MgIrPdSi [F$\bar{4}$3m] | ML-DFT (r2SCAN) | interband part of Im ε(ω) at a photon energy of 3 eV 9
KBrF$_2$ [R$\bar{3}$m] | ML-r2SCAN shifted to the HSE06 gap | n (E ∥ c, λ = 589 nm) 1.8
VInTe$_2$WSe$_4$ [P3m1] | ML-r2SCAN+rVV10 | in-plane (ab) electron effective mass 1.1 m_e
mullite-type Bi$_2$Al$_4$O$_9$, neutral Vac$_{Bi}$ defect, bismuth-rich environment | ML-DFT (r2SCAN) | formation energy without structural relaxation 9 eV
BaAc$_2$CuIr$_2$F$_{18}$ [P2$_1$] | ML-DFT (r2SCAN) | energy separation to the next conduction band 0.1 eV
La$_3$Mg$_2$Sc$_5$Sn$_4$P$_8$Ru$_8$ [I4/mmm] | ML-DFT (r2SCAN) | λ$_{dip}$ (reflectance) 548 nm
disilver chromate [I$\bar{4}$2m] | ML-DFT (r2SCAN) | C$_{33}$ 65 GPa
GdZrTe$_6$ [C2/m] | ML-DFT (r2SCAN) | magnetisation μ$_{0M}$ 0.00 T
Hf$_3$GeO$_8$ [I$\bar{4}$2m], T = 300 K | ML-DFT (r2SCAN) | isochoric heat capacity Cv 2.8 MJ/(m³ K)
amorphous P$_9$S$_{18}$Sb$_{60}$Te$_{13}$ | ML-r2SCAN+rVV10 (remark: a learned potential made the glass) | mean bond length 2.74 Å
tetragonal Al8Zn4CoCuIr2Pt6 [I4/mmm, no. 139] | ML-DFT (r2SCAN) | transverse sound velocity 2.5 km s⁻¹
VNi$_5$Ga$_4$ [P4/mmm] | ML-DFT (r2SCAN) | VLT (10 nm film) 31 %